Machine-learning estimates, not calculations

wurtzite ZnO, one Ti atom in place of a host Zn atom and Ge at a site normally held by Zn side by side
functional: ML-HSE06
remark: shallow levels aren't counted
energy of the +2/+1 transition above the valence band top: 2.3 eV

wurtzite AlN (P63mc), complex of a vacancy on the N site and a Be atom at an interstitial site
functional: estimated HSE06
binding energy for E_F pinned at the valence band's top: -2.29 eV

monoclinic ZrO2, +1 state of Na(i)
functional: ML-predicted r2SCAN
energy barrier for diffusion (excluding formation): 2.36 eV

cubic BAs (F-43m), sodium atom at an interstitial site beside a Ta_B substitution
functional: ML-HSE06
binding energy of the pair in charge state +2: -0.08 eV